{"formula": "1L GaSe on a NbSe2 electrode", "xc": "ML-r²SCAN+rVV10", "energy per unit area to separate the interface into unrelaxed slabs [J m⁻²]": 0.26}
{"formula": "Sr2GaAs", "sg": "No. 225", "xc": "ML-HSE06", "predicted bandgap [eV]": 0.00}
{"formula": "amorphous Ti87Au13 oxide", "xc": "ML-r²SCAN+rVV10", "remark": "a learned potential made the glass", "mass density ρm [g/cm3]": 4.68}
{"formula": "β-Al0.75In0.25GaO3/β-Al1.25In0.25Ga0.5O3 on β-Al0.25In0.25Ga1.5O3(001)", "xc": "an ML model of a dielectric-dependent hybrid with spin–orbit coupling", "remark": "this method failed a lab check", "valence band offset (first layer relative to the second layer) [eV]": 0.20}
{"formula": "CuGa2PTe2", "sg": "No. 2", "case": "Ni(Ga)", "xc": "ML-r²SCAN with HSE06 band edges", "remark": "further charges may be stable", "acceptor level (0/-1) above Ev [eV]": 0.20}
{"formula": "crystalline Cd/a-ZrO2, interfacial oxygen 2 nm⁻²", "xc": "ML-r2SCAN", "remark": "a learned potential made the glass; this method failed a lab check", "Φm,eff [eV]": 4.58}
{"formula": "Li2Sr5In9", "sg": "No. 129", "xc": "ML-r2SCAN", "predicted bandgap [eV]": 0.00}
{"formula": "MgZn3Mo5H2N10", "sg": "No. 164", "xc": "ML-HSE06", "predicted bandgap [eV]": 1.14}
{"formula": "SbBe3Te6", "sg": "Cm", "case": "(100) surface", "xc": "ML-r²SCAN+rVV10", "E_surf [J m⁻²]": 0.24}
{"formula": "amorphous Zn53B33P14 oxide", "xc": "ML-r²SCAN with HSE06's shift", "remark": "a learned potential made the glass; this method failed a lab check", "predicted optical band gap (Tauc) [eV]": 4.39}
{"formula": "Sr6BiGa(LaO3)6", "sg": "R-3", "case": "Bi and Sr on each other's sites, charge: 0", "xc": "ML-r2SCAN", "energy cost of swapping two nearby atoms [eV]": 0.58}
{"formula": "Sr3InRhO6", "sg": "No. 167", "case": "Zr(O), in the growth that favours it most", "xc": "ML-r²SCAN with HSE06 band edges", "remark": "further charges may be stable", "defect formation enthalpy with the Fermi energy at midgap [eV]": 7.02}
{"formula": "VPd2Pt", "sg": "No. 123", "case": "(001) facet", "xc": "ML-r2SCAN", "E_surf [J m⁻²]": 1.88}
{"formula": "Sr2InGa2BiO8", "sg": "No. 14", "xc": "ML-r2SCAN", "remark": "without LO-TO splitting", "highest-frequency Γ mode without LO–TO splitting [cm^-1]": 740}
{"formula": "Hf4TiZn5", "sg": "P4/mmm", "xc": "ML-r2SCAN", "intrinsic resistivity at 300 K [uOhm cm]": 37.9}
{"formula": "DyFeCu2O2Se2", "sg": "No. 99", "xc": "ML-r2SCAN", "static dielectric constant": 25.1}